Values estimated by a neural network for known or invented materials:

Task: estimate the ML-r²SCAN with HSE06's shift result for a-Ta–In–Hf–Y–O (12 at.% Ta, 10.7 at.% In, 9.3 at.% Hf, 1.3 at.% Y and 66.7 at.% O) (remark: a learned potential made the glass; this method failed a lab check).
Answer: predicted Tauc gap 4.52 eV

Q: What does ML-r²SCAN with HSE06's shift give for a-Sr–Zr–Hf–O (14.9 at.% Sr, 12.3 at.% Zr, 11.1 at.% Hf and 61.7 at.% O) (remark: a learned potential made the glass; this method failed a lab check)?
A: The predicted Tauc gap is 5.35 eV.

Task: estimate the ML-r²SCAN with HSE06's shift result for a-Si–Y–O–N (30.8 at.% Si, 8.7 at.% Y, 32.7 at.% O and 27.9 at.% N) (remark: a learned potential made the glass; this method failed a lab check).
Answer: predicted Tauc gap 4.78 eV

Task: estimate the ML-r²SCAN with HSE06's shift result for a-SnSbTe (atomic ratio Sn:Sb:Te = 9:19:72) (remark: a learned potential made the glass; this method failed a lab check).
Answer: predicted Tauc gap 0.41 eV

Q: What does ML-r²SCAN with HSE06's shift give for amorphous Ge45In17Se38 (remark: a learned potential made the glass; this method failed a lab check)?
A: The predicted Tauc gap is 0.46 eV.

Q: What does ML-r²SCAN with HSE06's shift give for amorphous Y50Al44Hf6 oxide (remark: a learned potential made the glass; this method failed a lab check)?
A: The predicted Tauc gap is 5.66 eV.

Q: What does ML-r²SCAN with HSE06's shift give for a-Al–In–O–N (22.7 at.% Al, 22.7 at.% In, 27.3 at.% O and 27.3 at.% N) (remark: a learned potential made the glass; this method failed a lab check)?
A: The predicted Tauc gap is 2.40 eV.

Task: estimate the ML-r²SCAN with HSE06's shift result for a-B–Al–O–N (28 at.% B, 17.9 at.% Al, 24.3 at.% O and 29.7 at.% N) (remark: a learned potential made the glass; this method failed a lab check).
Answer: predicted Tauc gap 4.78 eV

Task: estimate the ML-r²SCAN with HSE06's shift result for a-Bi–B–O–N (28.1 at.% Bi, 18 at.% B, 23.7 at.% O and 30.2 at.% N) (remark: a learned potential made the glass; this method failed a lab check).
Answer: predicted Tauc gap 2.36 eV

Task: estimate the ML-r²SCAN with HSE06's shift result for a-Hf–Al–Zr–Ta–O (12.4 at.% Hf, 10 at.% Al, 8.2 at.% Zr, 3.8 at.% Ta and 65.6 at.% O) (remark: a learned potential made the glass; this method failed a lab check).
Answer: predicted Tauc gap 5.11 eV

Task: estimate the ML-r²SCAN with HSE06's shift result for amorphous Sn28Sb25In22Se25 (remark: a learned potential made the glass; this method failed a lab check).
Answer: predicted Tauc gap 0.27 eV

Task: estimate the ML-r²SCAN with HSE06's shift result for amorphous La55Ca26C19 oxide (remark: a learned potential made the glass; this method failed a lab check).
Answer: predicted Tauc gap 4.98 eV

Q: What does ML-r²SCAN with HSE06's shift give for a-GeSbS (atomic ratio Ge:Sb:S = 52:13:35) (remark: a learned potential made the glass; this method failed a lab check)?
A: The predicted Tauc gap is 0.51 eV.

Task: estimate the ML-r²SCAN with HSE06's shift result for amorphous Sr57Nb43 oxide (remark: a learned potential made the glass; this method failed a lab check).
Answer: predicted Tauc gap 4.82 eV

Task: estimate the ML-r²SCAN with HSE06's shift result for a-Al–Zr–Hf–Y–O–N (25.2 at.% Al, 8 at.% Zr, 3.8 at.% Hf, 1.1 at.% Y, 58.7 at.% O and 3.1 at.% N) (remark: a learned potential made the glass; this method failed a lab check).
Answer: predicted Tauc gap 4.95 eV

Task: estimate the ML-r²SCAN with HSE06's shift result for amorphous Sb28In22Ge18Te32 (remark: a learned potential made the glass; this method failed a lab check).
Answer: predicted Tauc gap 0.27 eV